{"compound": "melt-quenched amorphous Al₀.₆Nb₀.₂₈Si₀.₁₂O₁.₈₄", "method": "ML-r2SCAN+rVV10", "remark": "a learned potential made the glass", "formation energy [eV/atom]": -3.1}
{"compound": "Hf", "space_group": "P6₃/mmc", "system": "dilute-limit Pt incorporation", "method": "ML-r2SCAN", "heat of solution from its element [eV]": -1.0}